VRb2Se2S (C2/m, #12) / ML-r2SCAN+rVV10 shifted to the HSE06 gap / lowest photon energy with direct absorption coefficient α_dir ≥ 10 μm⁻¹: 2.96 eV
K2Li3I5 (C2/m) / ML-r2SCAN+rVV10 shifted to the HSE06 gap / lowest photon energy with direct absorption coefficient α_dir ≥ 10 μm⁻¹: 5.82 eV